Estimated by a model fitted to DFT

* tetragonal ZrO2, B interstitial in charge state +1: surrogate r2SCAN hopping barrier for long-range diffusion 1.36 eV
* SiC in P63mc, molybdenum migration by the vacancy mechanism, 4H, on C's site, paired with a vacancy of C, charge 0: ML-estimated HSE06 activation energy for migration 5.1 eV
* α-Al2O3, interstitial Bi [+1]: ML-estimated r2SCAN rate-limiting migration barrier 1.8 eV
* zinc-blende ZnS, Pt_i with charge +1: surrogate r2SCAN kinetic barrier to long-range diffusion 0.44 eV
* ZnSe, Re on the Zn site paired with a Zn vacancy with charge -1, zinc-blende: ML-predicted r2SCAN migration barrier 1.83 eV